Estimates for ideal, clean interfaces

Calculations on orthorhombic HfSi(001) on a β-Mo<sub>2</sub>N(100) substrate with estimated r²SCAN+rVV10 yield a work per unit area to separate the interface into two free surfaces of 2.96 J m⁻².
Calculations on cubic LaS(100) on a cubic InAs(110) substrate with estimated r²SCAN+rVV10 (remark: this method failed a lab check: work of separation) yield a work per unit area to separate the interface into two free surfaces of 1.13 J m⁻².
Calculations on trigonal Ta<sub>2</sub>C(01-11) on a tetragonal InGaAs<sub>2</sub>(100) [zincblende (110)] substrate with estimated r²SCAN+rVV10 (remark: this method failed a lab check: work of separation) yield a work per unit area to separate the interface into two free surfaces of 1.84 J m⁻².
With estimated r²SCAN+rVV10, we obtain for F-43m VFeSb(100) on Pnma LaAsTe(001) a work per unit area to separate the interface into two free surfaces of 1.77 J m⁻².
Calculations on hexagonal WC(11-20) on an ilmenite-type CaSnO<sub>3</sub>(10-14) substrate with estimated r²SCAN+rVV10 (remark: this method failed a lab check: work of separation) yield a work per unit area to separate the interface into two free surfaces of 2.19 J m⁻².
With estimated r²SCAN+rVV10, we obtain for orthorhombic IrSi(010) on a wurtzite-stannite Cu<sub>2</sub>ZnSiS<sub>4</sub>(010) substrate (remark: this method failed a lab check: work of separation) a work per unit area to separate the interface into two free surfaces of 1.21 J m⁻².
Calculations on foordite SnNb<sub>2</sub>O<sub>6</sub>(100) on a monoclinic Ta<sub>2</sub>O<sub>5</sub>(100) substrate with estimated r²SCAN+rVV10 yield a work per unit area to separate the interface into two free surfaces of 0.2 J m⁻².
Calculations on Zn(0001) on LaGaO3(120) (orthorhombic perovskite structure) with estimated r²SCAN+rVV10 (remark: this method failed a lab check: a work of adhesion's change between two substrates) yield a reversible work per unit area to separate the interface into two free surfaces of 0.75 J m⁻².